ML estimates for real and hypothetical materials (not calculations)

We ran ML-HSE06 on NbAsO4 in Amm2 and found that its estimated VBM–CBM gap is 3.43 eV. When Pr₀.₇Al₀.₃O₁.₅ on top of Si is calculated with ML-r²SCAN with hybrid band edges (remark: a learned potential made the glass; this method failed a lab check; 4f levels left out), the ΔEc (Pr₀.₇Al₀.₃O₁.₅ relative to Si) is 1.90 eV.